Machine-learning estimates, not calculations

We ran ML-HSE06 on a nearest-neighbor pair of interstitial Mn and a Cd_Hf substitution in ferroelectric orthorhombic HfO2 (remark: shallow levels aren't counted) and found that its +2/+1 transition level relative to the CBM (downward) is 4.07 eV.